Machine-learning estimates, not calculations

baddeleyite-type hafnium(IV) oxide, Ca_Hf–Ca_Hf by surrogate HSE06 hybrid DFT (remark: shallow levels aren't counted) => ε(2-/-) − E_v 1.1 eV
β-trisilicon tetranitride, Ta_Si–Na_Si by surrogate HSE06 hybrid DFT (remark: shallow levels aren't counted) => ε(0/+) − E_v 0.45 eV